Estimates from a network trained on simulations for possibly hypothetical materials

Crystal  Symmetry  System  Theory  Surface energy σ [J/m2]
monoclinic Gd8MnGa7O24  P21/c, #14  (010) slab  ML-r²SCAN  1.5
Cd16Pd7PtO32  Imma  (001) surface  ML-r²SCAN  1.2
orthorhombic Y3AsSe2  Immm, #71  (001) slab  ML-r²SCAN  0.7
rhombohedral Ca2Cu3Zn8In6  R-3m, #166  (0001) slab  ML-r²SCAN  0.7
monoclinic Sc6Mn3Ni6OsGa2  C2/m, #12  (010) slab  ML-r²SCAN  1.9
orthorhombic GdScO3  -  (001) slab  ML-r²SCAN  1.5
rhombohedral RbNa2AcBr6  R3, #146  (2-1-13) slab  ML-r²SCAN  0.2
cubic Sc3AlN  Pm-3m, #221  (100) slab  ML-r²SCAN  1.5
monoclinic LaSnF7  P21, #4  (100) slab  ML-r²SCAN  0.4
orthorhombic ordered Cd0.5Hg1.5NH2F3  Pmn21, #31  (101) slab  ML-r²SCAN  0.2
triclinic Zr6RhN  P-1, #2  (100) slab  ML-r²SCAN  1.8
Ni5GeO4(BO3)2  Pmc21  (120) surface  ML-r2SCAN+U  1.2
monoclinic RbNb2Zn4Pb  C2/m, #12  (110) slab  ML-r²SCAN  0.7
tetragonal Ti2TaSn  P4/mmm, #123  (103) slab  ML-r²SCAN  2.0
Y2(AsTe3)2(AsTe4)  C2/c  (31-1) surface  ML-r²SCAN  0.2
hexagonal ordered Sr0.5Ca0.5Pt  P-6m2, #187  (0001) slab  ML-r²SCAN  0.8
triclinic PtMoTe4  P-1, #2  (001) slab  ML-r²SCAN  0.1
tetragonal Fe5As2Te  I4/mcm, #140  (210) slab  ML-r²SCAN  0.5
monoclinic MgNiGa2  P21, #4  (001) slab  ML-r2SCAN+rVV10  1.2
BaZn2Al  P4/mmm  (112) surface  ML-PBEsol  0.6
tetragonal Hf6TiCuGe3  I-4m2, #119  (110) slab  ML-r²SCAN  1.9
orthorhombic SrCrB4  Pbam, #55  (041) slab  ML-r2SCAN+rVV10  2.1
La2Nd2Zn2Ag3Au3  I-4  (102) surface  ML-r²SCAN  1.0
orthorhombic NiAl  Pnma, #62  (110) slab  ML-LDA  2.0
hexagonal YW3Se6  P63/mcm, #193  (10-13) slab  ML-r²SCAN  0.7
orthorhombic YRuAg  Pmm2, #25  (110) slab  ML-r²SCAN  1.3
tetragonal VTa4C4  I4/m, #87  (001) slab  ML-r²SCAN  2.0
CaGe2O6  P63/mcm  (10-10) surface  ML-r²SCAN  0.9
monoclinic La3Cu2Ge4  C2/m, #12  (51-1) slab  ML-r²SCAN  1.0
orthorhombic SrSnSb2  Pnma, #62  (001) slab  ML-r2SCAN+rVV10  0.5
cubic Zr3SnN  Pm-3m, #221  (111) slab  ML-r²SCAN  1.3
rhombohedral Zn3In4  R-3, #148  (10-10) slab  ML-r2SCAN+rVV10  0.6